Approximate values from a learned model for materials that may not exist (not calculations).

compound; space group; case; method; remark; result
crystalline Ta3NbC4/a-HfO2; -; -; ML-r2SCAN; "a learned potential made the glass; this method failed a lab check"; effective work function 3.95 eV
CsAl(SeO3)Br2; P21/c, no. 14; temperature: 300; ML-r2SCAN; -; mean lattice thermal conductivity with one isotope of each element at 300 K by the Boltzmann equation in r2SCAN 0.49 W/(m K)